Estimated by a model fitted to DFT

Q: What does ML-estimated HSE06 give for one Y atom in place of a host Al atom and K occupying one Al site side by side in wurtzite AlN (remark: shallow levels aren't counted)?
A: The energy of the 0/-1 transition below the conduction band bottom is 3.89 eV.